ML-r2SCAN meta-GGA gives La18V2Co3Ni6 [P6_3/mmc] a predicted VBM–CBM gap of 0.0 eV.
ML-r2SCAN+rVV10 gives Cu2SnH8 [C2/m] a predicted VBM–CBM gap of 0.5 eV.
ML-r2SCAN+U predicts that MgMn6(PO4)6 [P1] has a predicted VBM–CBM gap of 0.6 eV.
ML-r2SCAN+rVV10 predicts that Cs10TiRhCl2O8F2 [P-1] has a predicted VBM–CBM gap of 0.7 eV.
ML-r2SCAN meta-GGA predicts that Zr2OsAl3 [P6_3/mmc] has a predicted VBM–CBM gap of 0.0 eV.
ML-r2SCAN meta-GGA predicts that Nb2SiMoP [P-42m] has a predicted VBM–CBM gap of 0.0 eV.
ML-r2SCAN meta-GGA predicts that YScTe2Se2 [P2_1] has a predicted VBM–CBM gap of 0.6 eV.
ML-r2SCAN meta-GGA gives TiMoNbRh [Cm] a predicted VBM–CBM gap of 0.0 eV.